Approximate values from a learned model for known or invented materials (not simulated directly):

According to ML-r²SCAN+rVV10, Sr4O3 (P-43m) has a bulk over shear modulus of 2.67.
According to ML-r²SCAN, InIrLaO6 (P-31c) has a bulk over shear modulus of 2.85.
According to ML-r²SCAN+U, mullite-type LaMn2O5 has a bulk over shear modulus of 2.11.
According to ML-r²SCAN, Mg2IrSnO6 (Cm) has a bulk over shear modulus of 2.21.